Machine-learning estimates, not calculations

{"compound": "Pm-3m TiTc(100) on I4/mmm KrF2(101)", "method": "ML-r2SCAN+rVV10", "remark": "this method failed a lab check: work of separation", "work of separation [J/m2]": 7.13}
{"compound": "NaRhO2(10-14) with a RuSb2(010) overlayer", "method": "ML-r2SCAN+rVV10", "work of separation [J/m2]": 1.56}